ML estimates (not calculations)

According to ML-r2SCAN+U, with HSE06's ε∞, Li2B2CrSbO8 (space group Cm, No. 8) has a static dielectric constant κ of 8.3. At the ML-r²SCAN level, GaBAs2 (space group R3m, No. 160) shows a static dielectric constant κ of 12.2. At the ML-r2SCAN+U and HSE06 level, K2LaO(P2O7) (space group P4bm) shows a static dielectric constant κ of 8.2. According to ML-r²SCAN, KGe2N3 (space group Cmc21, No. 36) has a static dielectric constant κ of 10.4. At the ML-r2SCAN+U and HSE06 level, Fe6OF11 (space group Cm, No. 8) shows a static dielectric constant κ of 7.8. At the ML-r2SCAN+U and HSE06 level, PaSbO4 (space group Pna21, No. 33) shows a static dielectric constant κ of 25.9. According to ML-HSEsol, MgSrS2 (space group Pna21) has a static dielectric constant κ of 8.0. According to ML-r²SCAN, Rb2GeF6 (rubidium hexafluorogermanate) (space group I-42m, No. 121) has a static dielectric constant κ of 5.09. According to ML-HSE, USbMo3O13 (space group C2, No. 5) has a static dielectric constant κ of 16.9. According to ML-r²SCAN, Mg6Be4ZnCu3O14 (space group P-1, No. 2) has a static dielectric constant κ of 11.8. At the ML-r²SCAN level, Hf2TiO6 (space group P63mc, No. 186) shows a static dielectric constant κ of 31.4. According to ML-r²SCAN, SrLa2TeO7 (space group R3m, No. 160) has a static dielectric constant κ of 17.0. At the ML-r²SCAN level, Sc2TiSe4 (space group C2/m, No. 12) shows a static dielectric constant κ of 20.3. At the ML-r2SCAN and r2SCAN+rVV10 level, Tl(NH3)(NH2)F2 (space group P21/c, No. 14) shows a static dielectric constant κ of 7.5. At the ML-r2SCAN+U+rVV10 and HSE06 level, Tl3Ti2I9 (space group Cmc21, No. 36) shows a static dielectric constant κ of 13.9. According to ML-r2SCAN and r2SCAN+rVV10, Bi2GaS4Br (space group R-3m, No. 166) has a static dielectric constant κ of 35.4. According to ML-r²SCAN, Ca6Ge3Te6Pb2 (space group Fddd, No. 70) has a static dielectric constant κ of 40.0. At the ML-r2SCAN+rVV10 and HSE06 level, HgCd2Te2S (space group Imm2, No. 44) shows a static dielectric constant κ of 12.7. At the ML-r²SCAN level, Sn3S5 (space group C2/m, No. 12) shows a static dielectric constant κ of 25.0. According to ML-HSEsol, LaPaO4 (space group P1, No. 1) has a static dielectric constant κ of 25.1. At the ML-r²SCAN level, LaPdAsO6 (space group P312, No. 149) shows a static dielectric constant κ of 15.2. According to ML-r2SCAN and r2SCAN+rVV10, Sr10LaInTe2Se10 (space group I-4, No. 82) has a static dielectric constant κ of 15.0. According to ML-r2SCAN+U, with HSE06's ε∞, RbNdW2O8 (space group C2/c, No. 15) has a static dielectric constant κ of 12.3. According to ML-r²SCAN, Ca3Ga2O6 (space group P21/c) has a static dielectric constant κ of 12.4.